Estimates, from a fitted model

# ML-estimated volume per atom [Å³]; ML-estimated shear modulus [GPa]; ML-estimated thermal conductivity [W/mK]; ML-estimated Debye temperature θ_D [kelvin]
Rh2Cu | 13.25, 90, 61, 410
Ba2Bi2GeK2Se8 | 31.4, 13, 0.48, 160
Cu2FeGe2O7 | 11.20, 51, 4.4, 450
Sr5VP3O12 | 14.14, 42, 1.8, 430
Fe3O2P2Sr2 | 15.61, 58, 3.8, 370
Sr0.06Ca0.94I2 | 41.1, 8, 1.3, 140
Fe12P7H6C4O5 | 10.66, 59, 4.8, 470
NaYGeS4 | 23.3, 18, 1.7, 270
Mn2SnV | 15.01, 60, 9, 350
NaTaS2 | 17.52, 55, 6.3, 360
Sr6Ga2Fe6PbS19 | 22.9, 21, 1.4, 260
RbZr3WO16 | 16.12, 24, 1.6, 310
CrF2K5O8Sb2 | 15.40, 30, 1.5, 360
KCsTe | 47.5, 5.5, 0.8, 120
Li2In3LaAl2S10 | 22.0, 23, 1.1, 280
Na2Be2Ge6O15 | 12.00, 41, 3.1, 460
Ho2CaGe2 | 24.6, 48, 6.3, 300
AlH2O2 | 7.18, 80, 12, 830
KH7S4 | 17.13, 4.8, 1.9, 210
CaTmNi2O6 | 10.27, 80, 3.3, 510
SrSnF6 | 17.21, 16, 2.7, 240
GeH18C14I3.97N2Cl0.03F2 | 13.65, 4.1, 1.7, 180
CuHg3P2Br3 | 25.7, 13, 0.61, 150
Na3Ga6FO10 | 12.58, 38, 3.8, 430